Machine-learning estimates, not calculations

ML-estimated HSE06 predicts that the first-neighbour pair formed by a single Sn atom replacing Si and As on the O sublattice in α-quartz SiO2 (remark: shallow levels aren't counted) has a +2/+1 level below the conduction band minimum of 6.19 eV.